Estimates from a network trained on simulations for known or invented materials (not calculations).

Compound, Symmetry, System, Functional, Remark, Result
Hf2Ir3Si (0001), R-3m, -, ML-r²SCAN, -, work function φ 3.81 eV
NbN(100)–monolayer WSi2N4 interface, -, -, ML-r2SCAN+rVV10 with HSE06 band edges, this method failed a lab check, Schottky barrier to the conduction band 0.07 eV
Ruddlesden–Popper Ba3Zr2O7, -, "La_Ba, in the growth regime where the defect forms most readily", ML-r2SCAN with HSE06 band edges, further charges may be stable, formation energy (EF = Eg/2) -1.40 eV
HfZr2Ir (102), I-42m, -, ML-r²SCAN, -, work function φ 3.62 eV
SrO, Fm-3m, interstitial H, ML-r2SCAN with HSE06 band edges, further charges may be stable, (0/+1) donor level above the valence band 3.60 eV
Ge0.71875As0.28125/Si0.25Ge0.6875Sn0.0625 heterojunction on a (001) Si0.75Ge0.25 substrate, -, -, ML-HSE06 + spin-orbit coupling, this method failed a lab check, CBM of Si0.25Ge0.6875Sn0.0625 relative to As0.28125Ge0.71875 -0.10 eV
GaSe2, P1, "Bi_Se, in the growth regime where the defect forms most readily", ML-r2SCAN+rVV10 with HSE06 band edges, further charges may be stable, formation energy (EF = Eg/2) 1.24 eV
ZnS0.125Se0.875/ZnS0.875Se0.125 on Ge(110), -, -, ML-HSE06 + spin-orbit coupling, this method failed a lab check, CBM of ZnS0.875Se0.125 relative to ZnS0.125Se0.875 -0.01 eV
amorphous (SiO2)0.667(Ta2O5)0.247(La2O3)0.087, -, -, ML-r2SCAN+rVV10, a learned potential made the glass, gravimetric density 4.90 g/cm³
Co(10-10)–monolayer GeSe interface, -, -, ML-r2SCAN+rVV10 with HSE06 band edges, this method failed a lab check, Schottky barrier to the conduction band 0.82 eV
SrMnGe, P4/nmm, "neutral v_Mn, under manganese-rich conditions", ML-r²SCAN, -, ΔEf 1.42 eV
LiGeAs2S5, P4/n, -, ML-r²SCAN, -, electron effective mass m* 0.97 mₑ
YAg3P2S8, C2/c, Sr_Ag, "an ML model of the study of a defect (r2SCAN+rVV10, against HSE06's band edges)", further charges may be stable, ΔEf of the defect at midgap under optimal growth conditions for its formation 1.44 eV
TeMg, P1, "Mg vacancy, in the growth that favours it most", ML-r2SCAN+rVV10 with HSE06 band edges, further charges may be stable, formation energy (EF = Eg/2) 1.33 eV
Sr2BiSbS5, Cmc21, -, ML-r2SCANh, -, low-frequency dielectric constant 53.5
amorphous Si0.42Y0.32Ta0.26O1.457N0.342, -, -, ML-r²SCAN, a learned potential made the glass, per-atom formation energy -2.82 eV/atom